Rough figures, taken from calculations and perturbed at random.

Property: pair binding energy (energy released on pairing) for neutral defects; system: Zr at the In position paired with F at the O position in bixbyite In2O3; approximate HSE value: -0.50 eV.
The predicted interface segregation energy E_seg with respect to bulk Si for C_Ge or C_Si at the Si0.5Ge0.5/Si(111) interface (1.95×10¹⁴ atoms/cm²) (remark: the alloy is an ordered stand-in), using approximate HSE, is -0.06 eV.
The valence band step from the second layer to the first layer obtained with approximate HSE06 + SOC for the InSb0.3125As0.6875–Al0.9375In0.0625Sb heterointerface, coherently strained to (001)-oriented GaSb (remark: a layer has next to no gap) is about 0.08 eV.
This section concerns a Si antisite on the C site paired with S at the C position in 4H-SiC, whose (0/+) donor level above the valence band in approximate r²SCAN is about 1.92 eV.
The approximate r²SCAN number for the lowest energy found at a separation of 4.43 Å relative to the nearest-neighbor pair (charge state -2) of Sc at the Hf position paired with N at the O position in HfZrO4 (Pc, no. 7, ordered alloy) is -0.33 eV.
The predicted valence band step from the second layer to the first layer for Al0.9375Ga0.0625As0.375Sb0.625/GaSb on Al0.125Ga0.875Sb(001), using approximate HSE06 + SOC, is -0.61 eV.
In approximate r2SCAN+rVV10 with HSE06 band edges, the hole injection barrier associated with a NbC(100) contact on CdTe(110) (remark: this method failed a lab check: a barrier's change between two metals on one substrate) is about 0.84 eV.
At the approximate r2SCAN+rVV10 with HSE06 band edges level, the hole injection barrier for an In(101) contact on NaN3(01-12) (remark: this method failed a lab check: a barrier's change between two metals on one substrate) is about 2.67 eV.
Entry for Mg on Zr's site next to N on O's site in monoclinic ZrO2 (P21/c): approximate PBE0 (+/2+) double donor level above the valence band = 3.1 eV.
The short answer is that the approximate HSE06 (Ansatz, on a learned potential's structure, coarse mesh) ΔE_seg per defect for a Σ19(331) Rh grain boundary with S at interstitial site 1 and N at the loose substitutional site is -1.30 eV.
The approximate PBE0 metastable (4+/5+) transition level above the valence band for Zr at the In position paired with C at the O position in bixbyite In2O3 (Ia-3, no. 206) (remark: the host may rearrange around C_O–Zr_In(+5); C_O–Zr_In(+5) may not be converged) is about 1.60 eV.
Approximate r²SCAN puts the pair binding energy (energy released on pairing) for N_As⁰ + Li_i⁺ ⇌ (N_As-Li_i)⁺ for Li at an interstitial site paired with N at the As position in GaAs at about -0.25 eV.
The table lists the approximate HSE (-/+) transition level below the conduction band for Li at an interstitial site paired with Ca at the Hf position in monoclinic HfO2 (P21/c, no. 14) (remark: the host may rearrange around Ca_Hf–Li_i(+1)) as about 4.9 eV.
